# A fitted model's guesses for materials that may not exist (not calculations)

| compound | symmetry | case | theory | remark | result |
|---|---|---|---|---|---|
| monoclinic ytterbium disilicate | P21/m | - | ML-r2SCAN meta-GGA | - | electronic permittivity by r2SCAN 3.3 |
| roterbärite (BiCuPdSe3) | - | (001) facet | an ML model of the study of adsorption in HSE06 (starting from r2SCAN's structures) | - | adsorption energy of CO by HSE06 -0.5 eV |
| rhombohedral Sr7Sb2O12(01-15) | R32 | from the bulk band edges | ML-r2SCAN meta-GGA | - | ionization energy 4.3 eV |
| glassy Te-Se-Ge (39 at.% Se and 10 at.% Ge, balance Te) | - | - | ML-r2SCAN meta-GGA | a learned potential made the glass | static dielectric constant 22 |
| monoclinic Al2CTe | P21/c | - | ML-r2SCAN meta-GGA | - | electronic permittivity 8.0 |
| PtGa2 in contact with diamond(001) | - | - | ML-r2SCAN with HSE06 band edges | this method failed a lab check | electron barrier 4.7 eV |
| glassy Ge-Te-In (35 at.% Te and 13 at.% In, balance Ge) | - | - | ML-r2SCAN+rVV10 | a learned potential made the glass | density 5.6 g/cm³ |
| amorphous Si88Pb12 oxide | - | - | ML-r2SCAN meta-GGA | a learned potential made the glass | static dielectric constant 5.1 |
| glassy As3Se7 | - | - | ML-r2SCAN+D3 | a learned potential made the glass | formation energy 0.0 eV/atom |
| orthorhombic Li2FeSnSe4(110) | Pmn21 | - | ML-r2SCAN+rVV10 | - | surface energy 0.4 J/m2 |
| CuPd(110) bonded to SrO-ended SrTiO3(001) | - | - | ML-r2SCAN+rVV10 with HSE06 band edges | - | electron barrier 1.5 eV |
| tetragonal Y2Rh(310) | I4/mcm | - | ML-r2SCAN meta-GGA | - | surface energy 1.1 J/m2 |